Neural-network predictions for known or invented materials (not calculations).

crystal, symmetry, method, R(633 nm) [%]
Ti5ZnFe8Si6, C2/m, ML-r²SCAN, 54
Rh3 Sc2 Sr1, P4/mmm, ML-r²SCAN, 56
Ir1 Sr1, Cmcm, ML-r²SCAN, 39
Pt5MgB2, Immm, ML-r²SCAN, 58
La3Zn2Ga2Co2, C2/m, ML-r²SCAN, 56
HfFe4P12, Im-3, ML-r²SCAN, 48
La1 Mg1 Zn2, Fm-3m, ML-r²SCAN, 65
RuN4B, P6/mmm, ML-r²SCAN, 42
Pt2 Sc3 Zn1, P-3m1, ML-r²SCAN, 54
ordered W0.1875Mo0.8125, Amm2, ML-r²SCAN, 59
Ag2 Sr1, I4/mmm, ML-r²SCAN, 66
B2 Mg3 Pd7, R-3m, ML-r²SCAN, 63
Hf1 Ni2 Si2, P4/nmm, ML-r²SCAN, 48
TaIrGa, P-62m, ML-r²SCAN, 51
Al1 Cu4 Ga1 Pt4 Pu2, Pm, ML-r²SCAN, 58
Co1 Cr3 Hf2, C2/m, ML-r²SCAN, 59
Bi1 Ni2 Se3, P-3m1, ML-r²SCAN, 59
Ga1 Hf1 Ni1 Rh1, I-4m2, ML-r²SCAN, 54
Bi1 In1 Mn1, F-43m, ML-r2SCAN+rVV10, 60
Cu1 Rh1 S1, P4/nmm, ML-r²SCAN, 50
Au4 Ga1 Sr2 Zn2, I4/mmm, ML-r²SCAN, 68
Cs1 In6 Rb2, P4/mmm, ML-r²SCAN, 55
ordered Hf0.75Ti0.25Mn, Pmmm, ML-r²SCAN, 43
Bi1 La2 Ni2, I4/mmm, ML-r²SCAN, 51
Fe3 Ir1 Mo2, P6_3/mmc, ML-r²SCAN, 63
Co3 Ge4 Mg2, P-1, ML-r²SCAN, 49
Ti4V12Os9Rh5, P31m, ML-r²SCAN, 61
Al1 N3 Zr4, Pm-3m, ML-r²SCAN, 59
Bi4 Nb1 Pd1, P2/m, ML-r2SCAN+rVV10, 59
Cu1 Rh4 Zr5, P4/mmm, ML-r²SCAN, 61
Mo6 Pd1 Pt1, Pm-3, ML-r²SCAN, 67
Ce9Pr4Ti3Al4Si3, Pm-3m, ML-r²SCAN, 56